Machine-learning estimates, not calculations

estimated r2SCAN+rVV10 predicts that Pd$_7$Se$_2$ (001) on a K (110) substrate has a work of separation W$_{sep}$ of 1.52 J/m².
estimated r2SCAN+rVV10 predicts that P63/mmc Lu(0001) on Pnma GaO2H(100) (remark: this method failed a lab check: work of separation) has a work of separation W$_{sep}$ of 3.16 J/m².
estimated r2SCAN+rVV10 gives R-3m RbHoS2(0001) on R3m MoS2(0001) a work of separation W$_{sep}$ of 0.23 J/m².
estimated r2SCAN+rVV10 predicts that MgAg (110) on a ScGe (001) substrate has a work of separation W$_{sep}$ of 1.56 J/m².